Surrogate-model predictions

Calculations on the copper interstitial paired with the vanadium interstitial in θ-Al2O3 (No. 12) with estimated HSE06 (remark: shallow levels aren't counted) yield a transition level above valence band (0/-1) of 6.1 eV.